compound  theory  remark  effective work function (EWF) [eV]
crystalline Ru gate on a-SiO2  ML-DFT-r2SCAN  a learned potential made the glass; this method failed a lab check  4.59
Ag3Ti gate on a-Al2O3  ML-DFT-r2SCAN  a learned potential made the glass; this method failed a lab check  3.98